A fitted model's guesses for possibly hypothetical materials (not calculations).

With ML-r2SCAN+rVV10 with HSE06 band edges, we obtain for La(111) on Hf-ended SrHfO3(101) (orthorhombic perovskite structure) a barrier height Φ_Bn of 1.2 eV. With ML-r²SCAN, we obtain for Cu2Zn3 in P4/mmm a plasma frequency of 9.0 eV. With ML-r²SCAN, we obtain for the (113) AgAl15Au4 surface in P4/mmm a CO adsorption energy (r2SCAN) of -0.8 eV. With ML-r2SCAN+U, we obtain for Ge2H6O9Si4 in P3m1 a high-frequency relative permittivity of 2.4. With ML-r2SCAN with HSE06 band edges, we obtain for the point defect Se_i in BeSe4Zn3 in P-43m (growth conditions giving the lowest defect formation energy) (remark: further charges may be stable) a formation energy ΔE_f with the Fermi level at the center of the bandgap of 2.4 eV. Calculations on Ca2IrO4 in P4122 with ML-r2SCANh yield an ε_s of 12. With ML-r2SCAN+rVV10, we obtain for the (110) ordered GeTe0.5S0.5 surface in Pmc21 an E_surf of 0.3 J/m2. With ML-HSE06, we obtain for the (011) surface of Ag2MnCl6 in P21/c (from the bulk band edges) a VBM depth below vacuum of 7.7 eV. Calculations on Li8O6Zr in P63cm (calculated at 300 K) with ML-r²SCAN yield a κ_L (isotopically pure) of 5 W/(m·K). With ML-r2SCAN+rVV10 with HSE06 band edges, we obtain for the point defect Nb_Rb in Cu2NbRbTe4 in Ama2 (remark: further charges may be stable) a trap level E_t − E_v (+/0) of 0.6 eV. With ML-HSE06, we obtain for C14H12CdN8S2 in C2/c a predicted band gap of 3.8 eV. Calculations on an AlAs/Hg0.5625Zn0.4375S0.1875Se0.625Te0.1875 heterostructure on a (001) Al0.9375Ga0.0625Sb substrate with ML-HSE06 with spin–orbit coupling (remark: this method failed a lab check) yield a valence band offset E_v(AlAs) − E_v(Hg0.5625Zn0.4375S0.1875Se0.625Te0.1875) of 0.1 eV. With ML-r²SCAN, we obtain for TaPt3 on Cd2SeTe(110) a γ_int of 1.2 J/m2. With ML-r2SCAN+rVV10 with HSE06 band edges, we obtain for Pbcn FeAl3Si2(001) on Fm-3m CaO(100) (remark: this method failed a lab check) a barrier height Φ_Bn of 1.1 eV. Calculations on Co on Zn's site in MgZn3O4 in Cm (in the growth that favours it most) with ML-r2SCAN with HSE06 band edges (remark: further charges may be stable) yield a formation energy ΔE_f with the Fermi level at the center of the bandgap of 0.1 eV. With ML-r2SCAN+rVV10, we obtain for Br6Cs4Zn in R-3c (remark: without LO-TO splitting) a top zone-centre optical mode of 164 1/cm.